monoclinic Ag₂Rb₂Te₄U (space group C2/m)
functional: ML-r²SCAN+rVV10
hole mass: 1.14 m_e